Predictions of a model fitted to DFT for real and hypothetical materials (not calculations):

Q: What does ML-r²SCAN+rVV10 give for monolayer ZrS2 on Rh(111)?
A: The rigid work of separation is 1.92 J/m2.

Q: What does ML-r2SCAN meta-GGA give for ordered Na0.5Li1.5TiS3 (space group #2)?
A: The formation energy from the elements is -1.54 eV atom⁻¹.

Q: What does ML-PBEsol+U give for CuV3O8 (space group #2)?
A: The ε(0) is 16.8.

Q: What does ML-r2SCAN meta-GGA give for La6Ce2Al13Ge7 (space group I-4m2)?
A: The bulk elastic modulus is 71 GPa.

Task: estimate the ML-r²SCAN+U result for Pd5Co13O24 (space group #119).
Answer: G-modulus 77 GPa

Q: What does ML-DFT (PBEsol) give for the (01-12) surface of PdLaO2 (space group R-3m)?
A: The WF is 3.81 eV.

Task: estimate the ML-r2SCAN meta-GGA result for PdNi8 (space group #65).
Answer: Drude plasma energy ħΩ_p 6.42 eV

Task: estimate the ML-r²SCAN+rVV10 result for CaVAs (space group P4/nmm).
Answer: bulk elastic modulus 66 GPa

Task: estimate the ML-r²SCAN with HSE06 band edges result for a Si-on-Ge antisite (Si_Ge) in Ge2SiSb3 (space group #12) (growth conditions most conducive to defect formation) (remark: further charges may be stable).
Answer: energy of defect formation with the Fermi level at the gap centre 0.10 eV

Task: estimate the ML-DD-r²SCANH result for Ca3Al10Cd2O20 (space group #2).
Answer: estimated energy band gap 6.85 eV

Task: estimate the ML-HSE06 hybrid DFT result for K7HgPb8O12 (space group #1).
Answer: estimated energy band gap 1.80 eV

Q: What does ML-r²SCAN, with HSE06's ε∞ give for Ba2CrUS6 (space group #14)?
A: The ε(0) is 18.9.

Task: estimate the ML-r²SCAN+rVV10 result for NiTh2N3 (space group #71).
Answer: bulk elastic modulus 206 GPa

Task: estimate the ML-r2SCAN meta-GGA result for FeNi3 (space group C2/m).
Answer: Drude plasma energy ħΩ_p 6.61 eV

Q: What does ML-r2SCAN meta-GGA give for Rb4NaCuO3 (space group #12)?
A: The conduction-band effective mass is 0.71 m0.

Q: What does ML-HSE06 with spin–orbit coupling give for the interface of AlAs with ZnSe grown on InP(001) (remark: this method failed a lab check)?
A: The VBM of AlAs relative to ZnSe is 0.40 eV.

Task: estimate the ML-r2SCAN meta-GGA result for the ordered AuAs0.8P0.2(103) surface (space group #123).
Answer: E_ad of H using r²SCAN -0.27 eV

Q: What does ML-r2SCAN meta-GGA give for the Mo(Tl) alloy at 500 K?
A: The Gibbs energy of GB segregation is -1.38 eV.

Q: What does an ML model of a learned potential give for amorphous Se33Si23Te29Ga15?
A: The volumetric mass density is 4.08 g/cm³.

Task: estimate the ML-r²SCAN+rVV10 with HSE06 band edges result for Al (110) [Fm-3m] deposited on RbNdS2 (10-14) [R-3m] (remark: this method failed a lab check; 4f levels left out).
Answer: φ_Bn 0.59 eV

Q: What does ML-r²SCAN+rVV10 give for the polar orthorhombic hafnia-structured HfO2 (100)/Pd (111) interface (remark: this method failed a lab check)?
A: The interfacial cleavage energy is 1.34 J/m2.

Q: What does ML-r²SCAN+rVV10 give for a-(Bi2O3)0.307(TiO2)0.536(SnO2)0.157 (remark: a learned potential made the glass)?
A: The volumetric mass density is 6.82 g/cm³.

Q: What does ML-r2SCAN meta-GGA give for Eu(IO3)3 (space group #9) (remark: without LO-TO splitting)?
A: The highest Γ-point phonon frequency is 828 1/cm.

Q: What does ML-HSE06 with spin–orbit coupling give for the interface of Ge0.90625Si0.09375 with In0.5625Al0.3125Ga0.125P grown on GaAs(110) (remark: this method failed a lab check)?
A: The CBM of In0.5625Al0.3125Ga0.125P relative to Si0.09375Ge0.90625 is 0.29 eV.

Task: estimate the ML-HSE06 with spin–orbit coupling result for GaSb/InP0.75Sb0.25 on InAs(001) (remark: this method failed a lab check).
Answer: VBM of GaSb relative to InP0.75Sb0.25 0.54 eV

Q: What does an ML model of a dielectric-dependent hybrid with spin–orbit coupling give for the interface of Pb0.5Ba0.5HfO3 with Ba0.5Pb0.5Hf0.25Ge0.75O3 grown on BaSnO3(001) (remark: this method failed a lab check)?
A: The VBM of Ba0.5Pb0.5HfO3 relative to Ba0.5Pb0.5Hf0.25Ge0.75O3 is 0.11 eV.

Task: estimate the ML-r2SCAN meta-GGA result for BaIn2Cu4Ag (space group #166).
Answer: G-modulus 21.7 GPa

Q: What does ML-r²SCAN+rVV10 give for Ca4As2Se (space group #122) (calculated at 300 K)?
A: The phonon thermal conductivity of the isotopically pure crystal is 2.06 W/(m K).

Q: What does ML-r2SCAN meta-GGA give for the beta′-TaRu(001) surface?
A: The surface formation energy is 2.69 J/m2.

Task: estimate the ML-r²SCAN+rVV10 with HSE06 band edges result for Ag (100) [Fm-3m] deposited on AlP (110) [F-43m] (remark: this method failed a lab check).
Answer: φ_Bn 0.85 eV

Task: estimate the ML-r²SCAN+rVV10 result for monolayer PtSe2 on Re(0001).
Answer: rigid work of separation 1.74 J/m2

Task: estimate the ML-r²SCAN with HSE06's shift result for a-In0.48P0.29Ti0.23O1.905 (remark: a learned potential made the glass; this method failed a lab check).
Answer: estimated Tauc-plot optical bandgap 4.13 eV